Estimates from a network trained on simulations for materials that may not exist

With ML-r²SCAN with HSE06's shift, we obtain for amorphous Zn₀.₂₇Sb₀.₂S₀.₅₃ (remark: a learned potential made the glass; this method failed a lab check) a predicted optical band gap (Tauc) of 1.75 eV.
Calculations on Ga₄Sn₂Rh₂O₁₃ (C2/m) with ML-r²SCAN yield a r2SCAN-calculated ε_inf of 4.50.
With ML-r²SCAN, we obtain for Zn and Mn on each other's sites in MnZn (P4/mmm) (charge: 0) a close anti-site pair energy of 0.39 eV.
With ML-r²SCAN+rVV10, we obtain for C₁₆H₁₇NO₂S (P2₁) an electron band mass of 6.8 mₑ.
Calculations on a (130)-oriented Tl₂ZrO₃ surface (Cmcm) with an ML model of the study of adsorption in HSE06+D4 (starting from r²SCAN+rVV10's structures) yield a HSE06-D4 Ead of S of 0.34 eV.
Calculations on BL LuOCl with ML-r²SCAN+rVV10 (remark: this method failed a lab check) yield a reversible work of separation per unit interface area of 0.295 J/m^2.
With ML-r²SCAN, we obtain for a dilute Ni solute in Au (Fm-3m) a ΔH_sol (elemental solute reference) of 0.54 eV.
With an ML model of an optimally tuned hybrid with spin-orbit coupling, we obtain for Rb6Mg2Be8Zn6O19 (Pm) a predicted E_gap of 5.70 eV.
Calculations on the (100) surface of Ti2Se3 (P2) with ML-r²SCAN yield an E_vac − EF of 4.68 eV.
Calculations on Fm-3m Cs2TeCl6(100) on Fm-3m GeTe(110) with ML-r²SCAN+rVV10 with HSE06 band edges yield a valence band discontinuity ΔEv (positive if higher in Cs₂TeCl₆) of -1.69 eV.
With ML-r²SCAN, we obtain for Ba₃Pt₄Ge₁₆ (I4/mmm) a predicted E_gap of 0.00 eV.
With ML-r²SCAN, we obtain for a (001)-oriented RbSrPdNF₁₂ surface (P2₁/c) (from the bulk band edges) an ionization potential of 9.33 eV.